Surrogate-model predictions

α-Ti₂Se(010) grown on β-BaCu₄S₃(010); ML-r²SCAN+rVV10 (remark: this method failed a lab check: work of separation); work of separation per unit area 1.38 J/m²
tetragonal Co₂B(101) grown on orthorhombic Pd₃B(110); ML-r²SCAN+rVV10; work of separation per unit area 3.78 J/m²
hexagonal MoC(112̄0) grown on tetragonal Ba₂PbO₄(110); ML-r²SCAN+rVV10 (remark: this method failed a lab check: work of separation); work of separation per unit area 2.9 J/m²
orthorhombic CoGe₂(111) grown on cubic HoTl(100); ML-r²SCAN+rVV10; work of separation per unit area 3.1 J/m²